Estimated by a model fitted to DFT

compound & symmetry & system & method & remark & result \\
\hline
wurtzite ZnO & P6$_{3}$mc, hexagonal & germanium–hydrogen complex (Ge$_\text{Zn}$–H$_\text{i}$) & ML-HSE & shallow levels aren't counted & (+3/+1) level relative to the valence band maximum 1.65 eV \\
hexagonal La2O3 & P-3m1 & C on La's site next to a vacancy of O & ML-estimated HSE & - & association energy (isolated defects minus complex) for C$_\text{La}^{•••}$ + v$_\text{O}^{••}$ → (C$_\text{La}$–v$_\text{O}$)$^{•••••}$ 0.16 eV \\
wurtzite GaN & P63mc & Ba on Ga's site next to C on Ga's site & ML-HSE & shallow levels aren't counted & (+2/+1) level relative to the valence band maximum 0.38 eV \\
cubic CaF$_{2}$ & Fm-3m, cubic & migration of the silicon interstitial, fluorite-type, q = 0 & ML-HSE & - & migration barrier 0.85 eV \\
zinc-blende InP & F-43m, cubic & barium–zinc complex (Ba$_\text{In}$–Zn$_\text{In}$) & ML-predicted HSE & - & association energy (isolated defects minus complex) for Ba$_\text{In}$′ + Zn$_\text{In}$′ → (Ba$_\text{In}$–Zn$_\text{In}$)′′ -0.1 eV \\
monoclinic HfZrO$_{4}$ & Pc, monoclinic & lanthanum–vacancy complex (La$_\text{Hf}$–v$_\text{Zr}$), an ordered alloy & estimated HSE & shallow levels aren't counted & (-3/-5) level relative to the valence band maximum 2.28 eV \\
wurtzite BeO & - & carbon–tantalum complex (C$_\text{O}$–Ta$_\text{Be}$) & ML-HSE & shallow levels aren't counted & (+3/+2) level relative to the valence band maximum 1.37 eV \\
ferroelectric orthorhombic HfO$_{2}$ & - & phosphorus–silicon complex (P$_\text{Hf}$–Si$_\text{Hf}$) & surrogate HSE & - & association energy (isolated defects minus complex) for P$_\text{Hf}$′ + Si$_\text{Hf}^{×}$ → (P$_\text{Hf}$–Si$_\text{Hf}$)′ 0.94 eV \\